Properties predicted by machine learning (not calculations):

1. Mg3SrSe4 [R-3m], (01-18) surface plane: ML-DFT-r2SCAN IP 4.97 eV
2. Sr3PoO6 [P21/c], (10-1) surface: ML-DFT-r2SCAN IP 5.13 eV
3. Ge2S3 [C2], (100) surface plane: ML-r2SCAN+rVV10 IP 6.16 eV
4. In5Al11As12P4 [P-1], (010) surface plane: ML-r2SCAN+rVV10 IP 5.47 eV
5. La2InScO6 [P2_1/m], (20-1) surface plane: ML-DFT-r2SCAN IP 5.78 eV
6. CeTi3O8 [I-42d], (110) surface: ML-r2SCAN+rVV10 IP 7.40 eV
7. Np3YK4S8 [R-3m], (10-14) surface plane: ML-r2SCAN+rVV10 IP 3.24 eV
8. NbAg3Se4 [P-43m], (100) surface plane: ML-r2SCAN+rVV10 IP 4.47 eV
9. Cu3KTe2 [C2/m], (11-1) surface plane: ML-r2SCAN+rVV10 IP 3.84 eV
10. V2TlS4 [Imm2], (010) surface plane: ML-DFT-r2SCAN IP 4.62 eV
11. SrP2O4 [P2_1/c], (010) surface plane: ML-DFT-r2SCAN IP 5.84 eV
12. Sn4AlInNa2 [C2], (110) surface plane: ML-r2SCAN+rVV10 IP 3.87 eV